Approximate values from a learned model for known or invented materials (not calculations).

formula, symmetry, theory, remark, result
MgFePd4Al2, #123, ML-DFT-r2SCAN, -, interband ε2 (2 eV) 11.7
BaAuGa3, #107, ML-DFT-r2SCAN, -, estimated band gap with spin-orbit coupling 0.00 eV
DyZnPO, #166, ML-r2SCAN shifted to the HSE06 gap, -, refractive index at 589 nm (along c) 2.98
Y5AgS8, #8, ML-r2SCAN+rVV10, -, hole mass (along c) 1.80 m_e
amorphous Si43La30Al27 oxide, -, ML-r2SCAN+rVV10, a learned potential made the glass, mean coordination of the cations 5.03
Sc4In3Fe2Ni2Pd3, P-1, ML-DFT-r2SCAN, -, daylight through a 10 nm film 26.1 %
EuSc2Si2, #164, ML-DFT-r2SCAN, -, transverse sound speed 3.13 km/s
Sr2HfSe2S2, #2, ML-r2SCAN+rVV10, -, elastic constant (C13) 34 GPa
Li2IrTe3O12, #12, ML-DFT-r2SCAN, -, estimated band gap with spin-orbit coupling 0.29 eV
GdMg11Ga3Sn, #187, ML-DFT-r2SCAN, -, interband ε2 (3 eV) 12.5
(Si6H10N2)Br2, P-1, ML-r2SCAN+SOC, -, valence spin splitting coefficient α 0.0000 eV Å
La7TlZnIrOsAu2, #11, ML-DFT-r2SCAN, -, elastic constant (C44) 20.2 GPa